Machine-learning estimates for materials that may not exist (not first-principles results).

When 1L ZrNCl in contact with Fe(110) is calculated with ML-r2SCAN+rVV10, the work per unit area to rigidly separate the interface is 0.44 J m⁻². We ran ML-r2SCAN+rVV10 on 1L WSi2N4 in contact with TiC(100) and found that its work per unit area to rigidly separate the interface is 0.40 J m⁻². We ran ML-r2SCAN+rVV10 on 1L α-In2Se3 (octahedral In down) in contact with Nb(110) and found that its work per unit area to rigidly separate the interface is 5.91 J m⁻². When monolayer TiS3 on NbC(100) is calculated with ML-r2SCAN+rVV10, the work per unit area to rigidly separate the interface is 0.84 J m⁻². When 1L SnSe in contact with Zn(0001) is calculated with ML-r2SCAN+rVV10, the work per unit area to rigidly separate the interface is 0.59 J m⁻². When monolayer BiOCl on Rh(110) is calculated with ML-r2SCAN+rVV10, the work per unit area to rigidly separate the interface is 0.87 J m⁻². We ran ML-r2SCAN+rVV10 on 1L Bi2Te3 in contact with Sn(100) and found that its work per unit area to rigidly separate the interface is 0.40 J m⁻². We ran ML-r2SCAN+rVV10 on monolayer MoSSe (Se side down) on Ti(0001) and found that its work per unit area to rigidly separate the interface is 1.98 J m⁻². When 1L PtSe2 in contact with V(110) is calculated with ML-r2SCAN+rVV10, the work per unit area to rigidly separate the interface is 3.60 J m⁻². When 1L WSSe (Se side down) in contact with Ir(100) is calculated with ML-r2SCAN+rVV10, the work per unit area to rigidly separate the interface is 1.41 J m⁻². We ran ML-r2SCAN+rVV10 on 1L WSSe (Se side down) in contact with Cu(100) and found that its work per unit area to rigidly separate the interface is 0.83 J m⁻². When 1L BiOCl in contact with Cd(0001) is calculated with ML-r2SCAN+rVV10, the work per unit area to rigidly separate the interface is 0.31 J m⁻². We ran ML-r2SCAN+rVV10 on 1L ZrS2 in contact with Cu(111) and found that its work per unit area to rigidly separate the interface is 1.16 J m⁻². We ran ML-r2SCAN+rVV10 on monolayer GaS on Cu(100) and found that its work per unit area to rigidly separate the interface is 0.71 J m⁻². We ran ML-r2SCAN+rVV10 on monolayer SnO on Pt(111) and found that its work per unit area to rigidly separate the interface is 2.43 J m⁻². We ran ML-r2SCAN+rVV10 on monolayer PtS2 on TaC(100) and found that its work per unit area to rigidly separate the interface is 1.27 J m⁻². When 1L PdS2 in contact with ZrSiSe is calculated with ML-r2SCAN+rVV10, the work per unit area to rigidly separate the interface is 0.28 J m⁻². We ran ML-r2SCAN+rVV10 on 1L SnSe2 in contact with Hf(0001) and found that its work per unit area to rigidly separate the interface is 6.79 J m⁻². When 1L α-In2Se3 (tetrahedral In down) in contact with Zn(0001) is calculated with ML-r2SCAN+rVV10, the work per unit area to rigidly separate the interface is 0.33 J m⁻². When 1L HfS2 in contact with Y(10-10) is calculated with ML-r2SCAN+rVV10, the work per unit area to rigidly separate the interface is 2.62 J m⁻². We ran ML-r2SCAN+rVV10 on monolayer WSSe (Se side down) on VTe2 and found that its work per unit area to rigidly separate the interface is 0.29 J m⁻². We ran ML-r2SCAN+rVV10 on 1L HfS2 in contact with NiSi2(110) and found that its work per unit area to rigidly separate the interface is 0.36 J m⁻². When monolayer PdS2 on NiSi2(110) is calculated with ML-r2SCAN+rVV10, the work per unit area to rigidly separate the interface is 0.71 J m⁻². When monolayer InSe on Ru(10-11) is calculated with ML-r2SCAN+rVV10, the work per unit area to rigidly separate the interface is 3.56 J m⁻². When 1L ZrS2 in contact with TaN(110) is calculated with ML-r2SCAN+rVV10, the work per unit area to rigidly separate the interface is 2.23 J m⁻². When 1L BiOCl in contact with VN(100) is calculated with ML-r2SCAN+rVV10, the work per unit area to rigidly separate the interface is 0.42 J m⁻². We ran ML-r2SCAN+rVV10 on 1L Bi2Se3 in contact with Rh(111) and found that its work per unit area to rigidly separate the interface is 1.67 J m⁻². We ran ML-r2SCAN+rVV10 on monolayer Bi2Te3 on Y(10-10) and found that its work per unit area to rigidly separate the interface is 4.31 J m⁻². When 1L SnO in contact with Al(110) is calculated with ML-r2SCAN+rVV10, the work per unit area to rigidly separate the interface is 0.63 J m⁻². We ran ML-r2SCAN+rVV10 on 1L GaTe in contact with ZrC(100) and found that its work per unit area to rigidly separate the interface is 0.44 J m⁻². When 1L ZrS2 in contact with Ir(100) is calculated with ML-r2SCAN+rVV10, the work per unit area to rigidly separate the interface is 2.34 J m⁻². When 1L GaS in contact with VN(100) is calculated with ML-r2SCAN+rVV10, the work per unit area to rigidly separate the interface is 0.49 J m⁻².